Rough figures, taken from calculations and perturbed at random

When Sn migration by the vacancy mechanism in GeO2 in P42/mnm (rutile, on Ge's site, paired with a vacancy of Ge, charge -4) is calculated with approximate HSE06, the migration barrier (along [0 0 1]) is 2.87 eV. We ran approximate r2SCAN on W atom at an interstitial site [+1] in zinc-blende InP (unpaired electrons: 1) (remark: The search reached its limit of time before it had tried every likely hop, so a lower path is likelier than usual; If the spin changes on the way, to 3 unpaired electrons, the barrier in r2SCAN could be as low as 0.95 eV; If the spin changes on the way, to 3 unpaired electrons, the barrier in HSE06 could be as low as 0.78 eV) and found that its energy barrier for diffusion (excluding formation) (in all three dimensions) is 1.29 eV. When Cd_Ca + V_Ca complex in charge state -2 in CaF2 in Fm-3m (fluorite-type) is calculated with approximate r2SCAN, the energy barrier for diffusion (excluding formation) (in all three dimensions) is 1.84 eV. When interstitial Be with charge +2 in Cu2O in Pn-3m (cuprite) is calculated with approximate r2SCAN (remark: In r2SCAN a form with the displaced host atom further from the guest, or the host further rearranged, lies up to 0.1 eV below the lowest compact form; The lowest form's or the saddle's largest moves, in the smaller cell and then in HSE06, add up to over 0.8 Å, so HSE06's value is less sure), the migration enthalpy (in all three dimensions) is 0.31 eV. When the interstitial W atom in charge state +2 in orthorhombic YF3 (unpaired electrons: 2) is calculated with approximate r2SCAN, the migration barrier (along [0 1 0]) is 1.8 eV. When Ti hopping via vacancies in GaP in F-43m (zinc-blende, on Ga's site, paired with a vacancy of Ga, charge -2) is calculated with approximate r2SCAN, the migration barrier (in all three dimensions) is 2.08 eV. When La_i carrying total charge +3 in YOF in R-3m (rhombohedral) is calculated with approximate HSE06 (remark: In r2SCAN the search met a form with two or more host atoms on other elements' sites, 3.7 eV under the path's top), the activation energy for migration (within the (0 0 1) plane) is 3.66 eV. When interstitial As diffusion in ZrSiO4 in I41/amd (zircon-type, charge +3) is calculated with approximate r2SCAN, the migration enthalpy (along [0 0 1]) is 1.11 eV.